ML-DFT-r2SCAN predicts that RhPb2/GaAs(100) has an interfacial energy of 0.61 J/m².

ML-DFT-r2SCAN predicts that Ag4 Hf3 Sn4 in I-42m has a predicted electronic band gap of 0.00 eV.

ML-DFT-r2SCAN predicts that glassy Al0.67La0.16Si0.11Sc0.06O1.555 (remark: a learned potential made the glass) has a form. energy of -3.26 eV atom⁻¹.

ML-r2SCAN+rVV10 gives C15H14O5S(1-10) surface in P-1 (from the bulk band edges) an ionization potential of 5.57 eV.